According to ML-DFT-r2SCAN, monoclinic Pd3RhAg [C2/m] has a ħω_p,min of 3.90 eV. At the ML-HSE06 with spin–orbit coupling level, an In0.5Ga0.5As/Al0.6875Ga0.3125As heterostructure on a (001) GaAs substrate shows a predicted Eg(second layer) of 1.96 eV. At the ML-DFT-r2SCAN level, ReVN4 [P6/mmm] shows a magnitude of the spin polarization at the Fermi level of 2.6 %. At the ML-r2SCAN+U level, monoclinic CaNi2O4 [C2/m] shows an average sound speed v_avg of 3.90 km/s.